# Estimates from a network trained on simulations for real and hypothetical materials (not calculations)

Ba3Ga2O6 (R-3c), (0001) facet, from the bulk band edges | ML-r²SCAN | ionization potential (IP) 4.38 eV
K2MnF5·Li2O (Cmcm), (110) surface, from the bulk band edges | ML-HSE06 | ionization potential (IP) 5.45 eV
CrAsS3 (P-1), (01-1) facet, from the bulk band edges | ML-r²SCAN+rVV10 | ionization potential (IP) 5.66 eV
CrNaO3Cl (P2_1/c), (001) facet, from the bulk band edges | ML-r²SCAN | ionization potential (IP) 8.34 eV
Ca2(CN2)Cl2 (C2/m), (10-1) surface, from the bulk band edges | ML-HSE06 | ionization potential (IP) 6.63 eV
HfCa4N4 (P-1), (01-1) facet, from the bulk band edges | ML-r²SCAN | ionization potential (IP) 2.54 eV
RuP3O9 (P1), (1-10) facet, from the bulk band edges | ML-HSE06 | ionization potential (IP) 8.63 eV
BaGe2Te3 (C2/c), (111) surface, from the bulk band edges | ML-r²SCAN | ionization potential (IP) 4.52 eV
Y2HSe3O10 (Pmn2_1), (130) facet, from the bulk band edges | ML-r²SCAN | ionization potential (IP) 6.99 eV
Ba3CoC3N3 (P6_3/m), (10-10) facet, from the bulk band edges | ML-r²SCAN | ionization potential (IP) 1.75 eV
PO2 (P4/ncc), (110) facet, from the bulk band edges | ML-r²SCAN+U | ionization potential (IP) 7.72 eV
MgSiP2 (magnesium silicon phosphide) (I-42d), (001) facet, from the bulk band edges | ML-HSE06 | ionization potential (IP) 6.18 eV
GdSeO3Cl (Pnma), (102) facet, from the bulk band edges | ML-r²SCAN | ionization potential (IP) 7.72 eV
ordered SnTe0.2S0.8 (Cc), (010) facet, from the bulk band edges | ML-HSE06 | ionization potential (IP) 4.89 eV
ZnCdTeS (R3m), (11-20) facet, from the bulk band edges | ML-HSE06 | ionization potential (IP) 5.46 eV
LaGaO3 (lanthanum gallate) (Cmmm), (001) facet, from the bulk band edges | ML-HSE06 | ionization potential (IP) 6.86 eV
Mo4ZrO14 (P-1), (001) facet, from the bulk band edges | ML-HSE06 | ionization potential (IP) 9.31 eV
MgAlO5As (P2_1/c), (010) facet, from the bulk band edges | ML-r²SCAN | ionization potential (IP) 8.52 eV
Ca4P2Te (I-42d), (110) facet, from the bulk band edges | ML-HSE06 | ionization potential (IP) 4.29 eV
Ba3SbP (Pnma), (011) facet, from the bulk band edges | ML-r²SCAN+rVV10 | ionization potential (IP) 2.72 eV
Mg2SbBO6 (Pnma), (111) facet, from the bulk band edges | ML-HSE06 | ionization potential (IP) 8.29 eV
La3TeO9B (P6_3), (10-10) facet, from the bulk band edges | ML-r²SCAN | ionization potential (IP) 6.55 eV
NaFeO2 (sodium ferrite) (R-3m), (01-15) facet, from the bulk band edges | ML-r²SCAN+U | ionization potential (IP) 4.55 eV
K5Te2Cl (P-6m2), (21-30) surface, from the bulk band edges | ML-r²SCAN+rVV10 | ionization potential (IP) 3.29 eV